Hf3Cu4Te6Au2S3 (C2/m) by ML-r2SCAN -> electron band mass 0.64 mₑ
amorphous Sc44Si33Na23 oxide by ML-r²SCAN+rVV10 (remark: a learned potential made the glass) -> gravimetric density 3.00 g/cm3
KNdS2 (10-14) [R-3m]/CuInSe2 (103) [I-42d] interface, lattice match 2 by ML-r²SCAN+rVV10 (remark: this method failed a lab check) -> ideal work of separation (W_sep) 0.61 J/m²
crystalline Nb3HfN4 on amorphous HfO2 by ML-r2SCAN (remark: a learned potential made the glass) -> unrelaxed work of adhesion 2.02 J/m²
β-W, dilute-limit Zn incorporation by ML-r2SCAN -> enthalpy of solution from the pure element 0.99 eV
tetragonal strontium calcium platinum germanide (Sr2CaPt4Ge3) (P-4m2, tetragonal) by ML-r2SCAN -> plasma frequency ωp 3.85 eV
triclinic C16H13AsO3S (P-1, triclinic) by ML-r²SCAN+rVV10 -> formation energy -0.12 eV per atom
film of Tl (0001) on Mo-ended MoC (0001) by ML-r²SCAN+rVV10 (remark: this method failed a lab check) -> separation work 2.08 J/m²